Surrogate-model predictions

compound; space group; case; functional; remark; result
diamond; -; substitutional O on the C site paired with substitutional Ga on the C site at nearest-neighbour distance; surrogate HSE06; shallow levels aren't counted; thermodynamic charge transition level (0/-1) from the valence band 3.05 eV
wurtzite ZnO; P63mc; C on Zn's site next to Ca on Zn's site; ML-HSE06; -; binding energy in the neutral charge state 0.56 eV
monoclinic HfO2; -; nearest-neighbor pair of a Sc_Hf substitution and P at an O site; surrogate HSE06; -; pair binding energy at total charge 0 0.59 eV
β-Ga2O3; -; complex of interstitial Ga and interstitial Ni; surrogate HSE06; -; charge-neutral pair binding energy 0.42 eV
4H-SiC; -; empty Si lattice site next to the Co_i defect; surrogate HSE06; shallow levels aren't counted; thermodynamic charge transition level (+1/0) from the valence band 0.9 eV
CaF2; Fm-3m; interstitial iodine diffusion, fluorite-type, charge -1; estimated r2SCAN; -; activation energy for migration 0.92 eV
rutile SnO2; -; F on O's site next to Fe on Sn's site; ML-predicted HSE06; -; binding energy at E_F = the valence band's top -0.47 eV
hexagonal BN; -; Be_B substitutional defect in the first coordination shell of Ti at a site normally held by B; ML-estimated HSE06; -; binding energy for E_F pinned at mid-gap 1.31 eV
germanium (Ge); #227; diffusion of interstitial vanadium, diamond-cubic, triply positive; ML-estimated r2SCAN; -; migration barrier 0.98 eV
orthorhombic Si2N2O; -; complex of aluminum substituting for silicon and potassium in place of one silicon atom; estimated HSE06; -; fixed-charge binding energy for Al_Si(+1) + K_Si(+1) → Al_Si–K_Si(+2) 1.07 eV
zinc-blende ZnS; -; Nb_Zn-V_Zn pair; surrogate HSE06; -; binding energy with the Fermi level at the valence band's top 0.15 eV
InGaZnO4; P2/m; P_O-Sb_In complex, an ordered alloy; ML-estimated HSE06; shallow levels aren't counted; ε(+5/+3) above the valence band maximum 0.9 eV
wurtzite AlN; -; complex of a single As atom replacing N and an interstitial Na atom at nearest-neighbour separation; ML-estimated HSE06; shallow levels aren't counted; thermodynamic +2/+1 level above the valence band 0.8 eV
WS2; -; Mo atom at an interstitial site with charge +1, bulk 2H; ML-estimated r2SCAN; -; rate-limiting migration barrier 1.17 eV
CuAu-I ordered InGaAs2; P-4m2; complex of a Be atom at an interstitial site and an extra, interstitial Fe atom, an ordered alloy; estimated HSE06; -; binding energy (positive if they attract) (between neutral defects) 0.2 eV
diamond cubic Si; Fd-3m; first-neighbour pair formed by a vacant Si site and the Mn_i defect; surrogate HSE06; -; reaction energy gain for v_Si(-1) + Mn_i(+1) → v_Si–Mn_i(0) 2.86 eV